Estimates from a network trained on simulations for materials that may not exist:

When the Ni2Pt3Hg2 (100) surface (space group Cmmm) is calculated with ML-r2SCAN, the work function φ is 4.6 eV.